These calculated values have been blurred a little, so none is exact

## alpha-quartz GeO2 (No. 152), P_Ge–P_Ge
approximate DFT-HSE06 results
remark: the host may rearrange around P_Ge–P_Ge(0)
transition level above valence band (+2/0): 4.36 eV

## diamond cubic Si, P_Si–Bi_Si
approximate DFT-HSE06 results
transition level above valence band (+1/0): 0.91 eV

## rhombohedral AlLaO3 (No. 167), Mg_Al–F_O
approximate DFT-HSE06 results
transition level above valence band (+1/0): 0.11 eV

## 2H-AlN, v_Al–Ca_Al
approximate DFT-HSE06 results
remark: Ca_Al–v_Al(+1) can rearrange into a lower defect; the host may rearrange around Ca_Al–v_Al(+1); the host may rearrange around Ca_Al–v_Al(0); Ca_Al–v_Al can rearrange into a lower defect
transition level above valence band (+1/0): 1.45 eV

## α-quartz SiO2, v_O–Ge_Si
approximate DFT-HSE06 results
remark: Ge_Si–v_O(+2) may not be converged
transition level above valence band (+2/0): 2.09 eV

## zincblende CdTe (No. 216), v_Cd–I_Te
approximate DFT-HSE06 results
transition level above valence band (+1/-1): 0.41 eV

## h-BN (No. 194), v_N–Mg_B
approximate DFT-HSE06 results
transition level above valence band (+1/0): 1.23 eV

## wurtzite GaN (P63mc), F on N's site next to Ge on Ga's site
approximate DFT-HSE06 results
transition level above valence band (+3/+1): 1.36 eV

## zincblende GaAs, Mg_Ga–Cu_Ga
approximate DFT-HSE06 results
transition level above valence band (-2/-3): 1.17 eV

## 4H-SiC, C_i–P_C
approximate DFT-HSE06 results
transition level above valence band (+2/+1): 0.8 eV

## wurtzite BeO, H_i–Li_Be
approximate DFT-HSE06 results
transition level above valence band (+1/0): 0.42 eV

## ZrSiO4 (I41/amd), La on Zr's site next to Y on Zr's site
approximate DFT-HSE06 results
transition level above valence band (-1/-2): 0.47 eV

## monoclinic ZrO2 (No. 14), Mg_Zr–F_O
approximate DFT-HSE06 results
remark: the host may rearrange around F_O–Mg_Zr(+1)
transition level above valence band (+1/-1): 1.34 eV

## HfZrO4 (Pc), La on Zr's site next to Ti on Hf's site, an ordered alloy
approximate DFT-HSE06 results
remark: the host may rearrange around La_Zr–Ti_Hf(+1)
transition level above valence band (+1/0): 0.4 eV

## theta-Al2O3 (No. 12), N_O–Mg_Al
approximate DFT-HSE06 results
transition level above valence band (+2/+1): 0.88 eV

## B4 ZnO, Li_i–N_O
approximate DFT-HSE06 results
remark: N_O–Li_i(+4) may not be converged
transition level above valence band (+4/+1): 0.33 eV

## monoclinic HfO2, S_O–S_O
approximate DFT-HSE06 results
remark: a level of S_O–S_O may be missing
transition level above valence band (+4/+2): 1.65 eV

## C (No. 227), Sn_C–As_C
approximate DFT-HSE06 results
remark: As_C–Sn_C(+1) may not be converged; As_C–Sn_C(0) may not be converged
transition level above valence band (+1/0): 4.81 eV

## HfSiO4 (No. 141), H_i–v_Hf
approximate DFT-HSE06 results
remark: the host may rearrange around v_Hf–H_i(+2); the host may rearrange around v_Hf–H_i(+1)
transition level above valence band (+2/+1): 0.6 eV